Machine-learning estimates, not calculations

- monoclinic HfO2 in P21/c, interstitial Fe next to interstitial N: surrogate HSE06 (remark: shallow levels aren't counted) (2-/3-) thermodynamic transition level above the valence band edge 4.48 eV
- cubic Y2O3 in Ia-3, Be on Y's site next to interstitial Ni: ML-HSE06 (remark: shallow levels aren't counted) (0/-) thermodynamic transition level above the valence band edge 3.54 eV
- monoclinic InGaZnO4 in P2/m, manganese dopant on a gallium site neighboring a fluorine interstitial defect (Mn_Ga–F_i), modeled as an ordered alloy: estimated HSE06 (remark: shallow levels aren't counted) (0/-) thermodynamic transition level above the valence band edge 1.65 eV
- anatase TiO2 in I41/amd, niobium dopant on a titanium site neighboring a strontium dopant on a titanium site (Nb_Ti–Sr_Ti): ML-HSE06 (remark: shallow levels aren't counted) (+/-) thermodynamic transition level above the valence band edge 1.29 eV
- 4H-SiC, cadmium dopant on a silicon site neighboring a germanium dopant on a silicon site (Cd_Si–Ge_Si): estimated HSE06 (remark: shallow levels aren't counted) (-/2-) thermodynamic transition level above the valence band edge 1.32 eV
- monoclinic HfZrO4 in Pc, phosphorus dopant on a zirconium site neighboring a zirconium-on-hafnium antisite defect (P_Zr–Zr_Hf), modeled as an ordered alloy: estimated HSE06 (remark: shallow levels aren't counted) (4-/5-) thermodynamic transition level above the valence band edge 5.52 eV
- quartz (SiO2) in P3221, scandium dopant on a silicon site neighboring a tellurium dopant on an oxygen site (Sc_Si–Te_O): estimated HSE06 (remark: shallow levels aren't counted) (2+/+) thermodynamic transition level above the valence band edge 1.15 eV
- monoclinic ZrO2, phosphorus dopant on a zirconium site neighboring a tantalum dopant on a zirconium site (P_Zr–Ta_Zr): ML-estimated HSE06 (remark: shallow levels aren't counted) (2-/3-) thermodynamic transition level above the valence band edge 4.95 eV
- rhombohedral LaAlO3 in R-3c, lithium dopant on a lanthanum site neighboring a potassium interstitial defect (Li_La–K_i): ML-estimated HSE06 (remark: shallow levels aren't counted) (0/-) thermodynamic transition level above the valence band edge 0.68 eV
- rock salt MgO, carbon dopant on a magnesium site neighboring a sodium interstitial defect (C_Mg–Na_i): ML-estimated HSE06 (remark: shallow levels aren't counted) (2-/4-) thermodynamic transition level above the valence band edge 6.28 eV
- hexagonal La2O3 in P-3m1, Ca on La's site next to Mg on La's site: ML-predicted HSE06 (remark: shallow levels aren't counted) (0/2-) thermodynamic transition level above the valence band edge 1.01 eV
- wurtzite BeO in P63mc, phosphorus dopant on an oxygen site neighboring an oxygen monovacancy (P_O–V_O): surrogate HSE06 (remark: shallow levels aren't counted) (4+/3+) thermodynamic transition level above the valence band edge 0.4 eV